{"compound": "ZrSi₂N₄", "space_group": "P2₁/c, No. 14", "method": "ML-r2SCAN", "shear modulus of elasticity [GPa]": 112}
{"compound": "Ti₂Ga on a ZnSe(001) substrate", "method": "ML-r2SCAN", "interfacial energy γ [J/m²]": 0.21}
{"compound": "Ir", "space_group": "Fm-3m", "system": "dilute In solute", "method": "ML-r2SCAN", "solution energy relative to the elemental solute [eV]": 0.51}
{"compound": "Ba₂Ge₃S₈", "space_group": "C2/m, No. 12", "method": "ML-r2SCAN", "incompressibility [GPa]": 43.0}
{"compound": "V3MoN4", "space_group": "P-4m2", "system": "neutral V vacancy, V-rich", "method": "ML-r2SCAN", "defect formation enthalpy ΔHf [eV]": 2.30}
{"compound": "Al0.3125Ga0.6875N/In0.375Ga0.625N on ZnO(0001)", "method": "ML-HSE06 with spin–orbit coupling", "remark": "this method failed a lab check", "valence band step from the second layer to the first layer [eV]": -0.48}
{"compound": "Zn₀.₄₃₇₅Cd₀.₅₆₂₅Se/In₀.₁₂₅Al₀.₈₇₅P grown on InP(110)", "method": "ML-HSE06 with spin–orbit coupling", "remark": "this method failed a lab check", "conduction band step from the first layer to the second layer [eV]": 0.34}
{"compound": "W", "system": "Ba as a dilute alloying solute", "method": "ML-r2SCAN", "solution energy relative to the elemental solute [eV]": 7.27}